Machine-learning estimates, not calculations

## monoclinic HfO2, substitutional Ta on the Hf sublattice beside P on the Hf site
ML-HSE06 results
pair binding energy at total charge -3: 0.45 eV

## α-Al2O3 [R-3c], La on the Al sublattice in the first coordination shell of P occupying one O site
estimated HSE06 results
stabilization energy of the pair in La_Al(0) + P_O(0) → La_Al–P_O(0): 0.5 eV

## 4H-SiC, complex of Sn in place of one C atom and a Ni atom at an interstitial site
surrogate HSE06 results
pair binding energy at total charge +1: 0.58 eV